Estimates from a network trained on simulations for real and hypothetical materials:

Calculations on a neutral Rh vacancy in VRh4Pt2 (C2/m) (Rh-rich) with ML-r2SCAN yield a formation enthalpy of 1.75 eV.

Calculations on a neutral vacant calcium site in NiCa3Si6 (P-3m1) (Ca-rich) with ML-r2SCAN yield a formation enthalpy of 2.81 eV.

Calculations on a neutral Ca vacancy in CaMgZnF6 (P-31c) (Ca-rich) with ML-r2SCAN yield a formation enthalpy of 14.57 eV.

With ML-r2SCAN, we obtain for a neutral N vacancy in Ba4ZrN4 (P-1) (N-rich) a formation enthalpy of 2.38 eV.

Calculations on a neutral vacant aluminum site in Pd27Al14La6Sr3 (P-42m) (Al-rich) with ML-r2SCAN yield a formation enthalpy of 2.09 eV.

With ML-r²SCANh, we obtain for a neutral N vacancy in Ti2In2N (P63/mmc) (N-rich) a formation enthalpy of 4.25 eV.

With ML-r2SCAN, we obtain for a neutral vacant tin site in Sn3Mg (Cmce) (Sn-rich) a formation enthalpy of 0.39 eV.

With ML-r²SCAN+rVV10, we obtain for a neutral vacant sodium site in ZnNaP (P4/nmm) (Na-rich) a formation enthalpy of 1.75 eV.

With ML-r2SCAN, we obtain for a neutral vacant selenium site in FeAg2GeSe4 (I-42m) (Se-rich) a formation enthalpy of 1.94 eV.

With ML-r2SCAN, we obtain for a neutral Ta vacancy in SrTaO2N (Cc) (Ta-rich) a formation enthalpy of 11.10 eV.

Calculations on a neutral vacant cadmium site in ordered Cd0.5Zn0.5Te (P-4m2) (Cd-rich) with ML-r²SCAN+rVV10 yield a formation enthalpy of 2.57 eV.

Calculations on a neutral vacant tungsten site in WV63N64 (Fm-3m) (W-rich) with ML-PBEsol yield a formation enthalpy of 0.47 eV.

Calculations on a neutral vacant oxygen site in ordered Hf0.75Ti0.25O2 (P-4m2) (O-rich) with ML-r2SCAN yield a formation enthalpy of 5.75 eV.

Calculations on a neutral vacant phosphorus site in ordered Hf0.5Ti0.5P (I41/amd) (P-rich) with ML-r2SCAN yield a formation enthalpy of 3.20 eV.

Calculations on a neutral vacant oxygen site in HfY2CaO6 (R3) (O-rich) with ML-r²SCAN+U yield a formation enthalpy of 7.15 eV.

With ML-r2SCAN, we obtain for a neutral vacant palladium site in Pt4PdCoMn2 (P4) (Pd-rich) a formation enthalpy of 1.44 eV.

With ML-r2SCAN, we obtain for a neutral vacant selenium site in CaGeSe2 (C2/m) (Se-rich) a formation enthalpy of 2.99 eV.

Calculations on a neutral vacant gold site in ordered Hf0.25Ti0.75Au4S8 (Pmmn) (Au-rich) with ML-r2SCAN yield a formation enthalpy of 1.42 eV.

With ML-r2SCAN, we obtain for a neutral vacant tin site in Sn5O6 (P2/c) (Sn-rich) a formation enthalpy of 3.66 eV.

With ML-r2SCAN, we obtain for a neutral vacant oxygen site in Hf3Sb4Se5O (Pmmm) (O-rich) a formation enthalpy of 5.46 eV.

Calculations on a neutral O vacancy in Tl2Zn3O4 (C2/c) (O-rich) with ML-r2SCAN yield a formation enthalpy of 3.48 eV.

With ML-r²SCAN+rVV10, we obtain for a neutral Se vacancy in Tl2Mn2VSe4 (C2/m) (Se-rich) a formation enthalpy of 3.17 eV.

Calculations on a neutral In vacancy in La2InAlO6 (P21/c) (In-rich) with ML-r2SCAN yield a formation enthalpy of 7.80 eV.

Calculations on a neutral vacant rhodium site in Cu3RhY2Ge4 (P-4m2) (Rh-rich) with ML-r²SCAN+rVV10 yield a formation enthalpy of 1.52 eV.

Calculations on a neutral P vacancy in Sr3Pt2P4 (C2/m) (P-rich) with ML-r2SCAN yield a formation enthalpy of 1.78 eV.

With ML-r2SCAN, we obtain for a neutral vacant cobalt site in Co5Y12Ge (Immm) (Co-rich) a formation enthalpy of 0.62 eV.

Calculations on a neutral vacant hafnium site in SnHfPb2O6 (P4mm) (Hf-rich) with ML-r2SCAN yield a formation enthalpy of 14.89 eV.

Calculations on a neutral vacant tellurium site in CdTe (F-43m) (Te-rich) with ML-r2SCAN yield a formation enthalpy of 2.85 eV.

Calculations on a neutral vacant phosphorus site in ordered AlP0.75As0.25 (P-43m) (P-rich) with ML-r²SCAN+rVV10 yield a formation enthalpy of 4.62 eV.

Calculations on a neutral vacant manganese site in RuCo2Mn (P4/mmm) (Mn-rich) with ML-r2SCAN yield a formation enthalpy of 2.46 eV.

With ML-r²SCAN+rVV10, we obtain for a neutral vacant sulfur site in Pb2Pd3S2 (R-3m) (S-rich) a formation enthalpy of 1.99 eV.

Calculations on a neutral Sn vacancy in Sn2VAl (C2/c) (Sn-rich) with ML-r2SCAN yield a formation enthalpy of 1.22 eV.